formula, symmetry, method, result
rhombohedral GdSc3P4, R-3m, ML-DFT (r2SCAN), imaginary part of the interband dielectric function at 0.75 eV 3.2
trigonal InPbRbCl6, P-31c, ML-r²SCAN+rVV10, effective mass of electrons in the (001) plane 1.4 m₀